Estimates, from a fitted model

ML-estimated thermal conductivity [W/(m K)]:
ZnGe (zinc germanide): 28.5
NbCoP (niobium cobalt phosphide) (Pnma): 11.5
Ru0.87Ti0.13CoSb (ruthenium titanium cobalt antimonide): 6.5
Rb2P2H10SeO14: 0.96
Sr2TiOs2O8 (strontium titanium osmium oxide): 2.15
P21/c C6Br6: 2.61
Re3S4Br: 2.18
AgPSe2: 0.76